compound; space group; functional; remark; result
IrTe2 contact to 3C-SiC(110); -; ML-r2SCAN with HSE06 band edges; this method failed a lab check; hole barrier height 1.67 eV
GaLiO2; I4_1/amd, No. 141; ML-r2SCAN; -; frequency of the uppermost LO branch as q → 0 724 cm^-1
BBe2Cl2CsO3; R32, No. 155; ML-r2SCAN; -; lattice vibrational free energy at 600 K -40 meV atom⁻¹
Tm2Co3Sn9; Cmcm; ML-r2SCAN; -; (ρλ)_max (worst transport axis) 52 ×10⁻¹⁶ Ω m²